Surrogate-model predictions (not calculations):

At the ML-r2SCAN+rVV10 level, La4Sb2AsS [No. 10] shows a cohesive energy of 5.42 eV per atom.
At the ML-DFT-r2SCAN level, YHfRh4 intermetallic [No. 216] shows a cohesive energy of 6.13 eV per atom.
At the ML-r2SCAN+rVV10 level, molybdenum niobium sulfide (MoNb3S6) [No. 51] shows a cohesive energy of 5.70 eV per atom.
According to ML-DFT-r2SCAN, LiZnGa2Pd12 intermetallic [No. 123] has a cohesive energy of 4.01 eV per atom.